ThO2(110)–Cu3Au(111) interface by ML-r²SCAN+rVV10 (remark: this method failed a lab check) → W_sep 0.94 J/m^2